Estimates, from a fitted model

Columns: ML-estimated longitudinal velocity [km·s⁻¹]; ML-estimated Debye temperature Θ_D [kelvins]; ML-estimated heat of formation [eV/atom]
Fe4 N12 Tb1 | 6.6 490 0.04
C1 F3 | 2.94 210 -1.71
Ga3Ir5 | 4.55 280 -0.30
Ga2 S7 Sn2 | 3.60 230 -0.66
Mg2Si0.39Sn0.6Bi0.0092Sb0.0008 | 5.7 410 -0.26